| formula | functional | remark | E_c − E_F at the interface [eV] |
|---|---|---|---|
| Ni3Sn4(20-1)/BiGaO3(001) interface | ML-r²SCAN+rVV10 with HSE06 band edges | this method failed a lab check | 0.54 |
| Nb(110)/orthorhombic BaTiO3(010) interface | ML-r²SCAN+rVV10 with HSE06 band edges | this method failed a lab check | 0.15 |
| Pnma NiGe(001) on I4/mcm RbN3(100) | ML-r²SCAN+rVV10 with HSE06 band edges | this method failed a lab check | 2.38 |
| TiGe2(111)/Ca3VN3(010) interface | ML-r²SCAN+rVV10 with HSE06 band edges | this method failed a lab check | 1.03 |
| Im-3m K(111) on P-3m1 HfS2(0001) | ML-r²SCAN+rVV10 with HSE06 band edges | this method failed a lab check | 0.25 |
| Pd3Te2(021)/InN(0001)A interface | ML-r²SCAN+rVV10 with HSE06 band edges | this method failed a lab check | -0.55 |
| CoPt(100)/InGaO3(0001) interface | ML-r²SCAN+rVV10 with HSE06 band edges | this method failed a lab check | 0.20 |
| Ta2Se3(10-1)/CaPtO3(011) interface | ML-r²SCAN+rVV10 with HSE06 band edges | this method failed a lab check | 1.52 |